{"compound": "SrCaNb₂Se₄", "space_group": "P2/m, no. 10", "method": "ML-r2SCAN+rVV10", "solar-weighted absorptance of an optically thick sample [%]": 65.0}
{"compound": "TiZrCrPd", "space_group": "F-43m", "method": "ML-DFT-r2SCAN", "solar-weighted absorptance of an optically thick sample [%]": 38.9}